Q: What does ML-r²SCAN with HSE06's shift give for amorphous Si0.72B0.16Mg0.12OxNy (N/(N+O) = 0.22) (remark: a learned potential made the glass; this method failed a lab check)?
A: The optical constant n at 633 nm is 1.60.

Q: What does ML-HSE06 give for the (11-20) facet of Ge2Nd6S14Zn in P3 (from the bulk band edges) (remark: 4f levels left out)?
A: The electron affinity is 2.6 eV.